Output of a DFT surrogate for real and hypothetical materials (not simulated directly).

We ran ML-r²SCAN+rVV10 with HSE06 band edges on an Al (111) coating on Sc2Si2O7 (111) (thortveitite structure) and found that its electron barrier is 1.6 eV.
We ran ML-r²SCAN+rVV10 with HSE06 band edges on R-3m TlBiTe2(0001) on R-3m CdCN2(01-12) and found that its valence offset (film less substrate) is 1.2 eV.
We ran ML-DFT (r2SCAN) on Ti3Ir/InAlAs2 (001) and found that its interface energy is 0.1 J/m².
When La2AuGa2 (#63) is calculated with ML-DFT (r2SCAN), the energy of formation is -0.8 eV per atom.
When tantalum bismuth silicon oxide glass (Ta0.49Bi0.44Si0.07O2.025) is calculated with ML-r²SCAN+rVV10 (remark: a learned potential made the glass), the density is 7.9 g/cm³.
We ran ML-HSEsol on Ba2VN3 (#63) and found that its estimated band gap is 1.8 eV.
When the Si0.75Ge0.125Sn0.125/Si1−xGex (x = 0.25) interface on a (001) Si substrate is calculated with ML-HSE06 + SOC (remark: this method failed a lab check), the electron barrier from the first layer into the second is 0.1 eV.
When TiAu2Pd3 (#123) is calculated with ML-DFT (r2SCAN), the energy of formation is -0.4 eV per atom.
We ran ML-DFT (r2SCAN) on Se-As-Sb glass (41 at.% As and 7 at.% Sb, balance Se) (remark: a learned potential made the glass) and found that its static dielectric constant is 13.
When Rb2UI4Cl2 (#12) is calculated with ML-r²SCAN+rVV10, the estimated band gap is 1.1 eV.
We ran ML-DFT (r2SCAN) on the (10-1) surface of MgPd3Pt7Rh (#11) and found that its surface energy is 1.8 J/m².
We ran ML-r²SCAN+rVV10 on HgCdTeS (#60) and found that its hole mass is 0.6 m_e.
When La8YSc2CoB2Ir5 (P3) is calculated with ML-DFT (r2SCAN), the shear modulus is 20 GPa.
When amorphous Ge19Si14As9Se40S18 is calculated with an ML model of a learned potential, the density is 3.5 g/cm³.
When Hf2Ti4Cd3O15 (P-1) (at 300 K) is calculated with ML-DFT (r2SCAN), the isotopically pure lattice thermal conductivity is 2.2 W/(m K).
We ran an ML model of a dielectric-dependent hybrid + SOC on the β-Al1.25In0.5Ga0.25O3/β-Al1.5In0.25Ga0.25O3 interface on a (010) β-Al0.75In0.25GaO3 substrate (remark: this method failed a lab check) and found that its hole barrier from the first layer into the second is 0.1 eV.
We ran ML-r²SCAN+rVV10 on the (111) surface of Tl2O3 (#2) and found that its ionization potential is 6.6 eV.
We ran ML-r²SCAN with HSE06 band edges on antisite N on the Cs sublattice (NCs) in CsHf6O11N (#15) (in the growth limit that most favours this defect) (remark: further charges may be stable) and found that its formation energy with Fermi level in mid gap is 3.8 eV.
We ran ML-r²SCAN+rVV10 with HSE06 band edges on TiAl(101) on Sr2TiO4(001) (K2NiF4 structure) and found that its electron barrier is -0.2 eV.
We ran ML-DFT (r2SCAN) on Ca2MgNbO5F (Pc) and found that its static permittivity is 18.
When the (100) surface of CaMoO4 (C2/m) is calculated with ML-r²SCAN+U+rVV10, the ionization potential is 7.9 eV.
We ran ML-DFT (r2SCAN) on CuInCr4Se8 (F-43m) and found that its estimated band gap is 0.3 eV.
We ran ML-hybrid DFT (HSE06) on EuFe2Ge2Te2O5 (#51) and found that its estimated band gap is 0.1 eV.
When the (102) surface of Li2InGaSe4 (#82) is calculated with ML-r²SCAN+rVV10, the surface energy is 0.6 J/m².